Calculated results with some random noise added

approximate HSE06 predicts that a complex of one F atom in an interstitial position and Mn substituting for Ga at nearest-neighbour separation in wurtzite GaN (space group P63mc) (remark: Mn_Ga–F_i can rearrange into a lower defect; F_i can rearrange into a lower defect) has a binding energy at E_F = the conduction band's bottom of -0.22 eV.
approximate HSE06 gives a nearest-neighbor pair of a V_O vacancy and Al replacing an Y atom in cubic Y2O3 a binding energy of the +2 complex of 1.01 eV.